* monolayer phosphorene on CoSi2(110): ML-r²SCAN+rVV10 rigid work of separation 1.9 J/m^2
* Mo(110)/monolayer ZrS2: ML-r²SCAN+rVV10 rigid work of separation 2.5 J/m^2
* V(110) on top of scheelite-structured BaWO4(001): ML-r²SCAN+rVV10 with HSE06 band edges Schottky barrier height for electrons 1.4 eV
* amorphous Al0.34K0.31Si0.19Ca0.16O1.2: ML-r²SCAN+rVV10 (remark: a learned potential made the glass) E_form -3.0 eV/atom